Estimated by a model fitted to DFT

{"compound": "I4/m Ta4N5(001) on Pm-3n V3Si(100)", "method": "ML-predicted r2SCAN+rVV10", "work of separation [J/m²]": 3.77}
{"compound": "KPrS2(10-14) [R-3m] grown on BaMg2Bi2(0001) [P-3m1]", "method": "ML-predicted r2SCAN+rVV10", "work of separation [J/m²]": 0.66}
{"compound": "Fm-3m Au(111) on Fm-3m SnF3(100)", "method": "ML-predicted r2SCAN+rVV10", "remark": "this method failed a lab check: work of separation", "work of separation [J/m²]": 0.33}
{"compound": "V2C(010) [Pbcn] grown on Bi2Te3(0001) [R-3m]", "method": "ML-predicted r2SCAN+rVV10", "remark": "this method failed a lab check: work of separation", "work of separation [J/m²]": 1.64}
{"compound": "Na2PtO2(011) [Immm] grown on RhF3(01-12) [R-3c]", "method": "ML-predicted r2SCAN+rVV10", "work of separation [J/m²]": 1.36}
{"compound": "Pb(001) on NiSi2(111) (fluorite structure)", "method": "ML-predicted r2SCAN+rVV10", "remark": "this method has passed no lab check, and failed one on pairs that react", "work of separation [J/m²]": 1.27}
{"compound": "LuMg(100) [Pm-3m] grown on RbTbS2(10-14) [R-3m]", "method": "ML-predicted r2SCAN+rVV10", "remark": "this method failed a lab check: work of separation", "work of separation [J/m²]": 1.35}
{"compound": "Cr5B3(001) [I4/mcm] grown on Mo3Ge(100) [Pm-3n]", "method": "ML-predicted r2SCAN+rVV10", "work of separation [J/m²]": 5.26}